Ba4Gd2Cd3S10 (space group Cmc21) by ML-r²SCAN and r²SCAN+rVV10 -> highest polar longitudinal frequency 337 cm-1
Bi2La4SbSe (space group P2/m, No. 10) by ML-r²SCAN+rVV10 -> Young's modulus 85 GPa
CoNiGe8Pt2Au2 (space group R-3m) by ML-r²SCAN -> lowest plasma frequency 3.72 eV
IrLaAs2 (space group Cmcm, No. 63) by ML-r²SCAN -> magnon bandwidth 273 meV
C4H5N3BrCl (space group P21) by ML-r²SCAN+rVV10 shifted to the HSE06 gap -> direct absorption at 589 nm 0.0 per μm
PuBa3Si12Ge6 (space group P-62m, No. 189) by ML-r²SCAN -> transverse sound speed 2.89 km/s
Au2PtBa4 (space group C2/m, No. 12) by ML-r²SCAN (remark: probably metallic, and in good metals electrons carry most of the heat) -> minimum lattice thermal conductivity 0.225 W/(m K)
Cu6GaHf2As7 (space group P-4m2, No. 115) by ML-r²SCAN+rVV10 -> estimated band gap with spin-orbit coupling 0.00 eV
LaPt2Pd (space group P4/mmm), (111) surface by ML-r²SCAN -> tensile surface stress averaged over directions 2.39 N/m
Y3Cu3Au (space group Imm2) by ML-r²SCAN -> transverse sound speed 1.53 km/s
V5W4Ti (space group P4/mmm) by ML-r²SCAN -> interband ε2 (5 eV) 17.9
B12H8CdN2O5 (space group P-1, No. 2) by ML-r²SCAN with spin–orbit coupling -> valence spin splitting 0.00 meV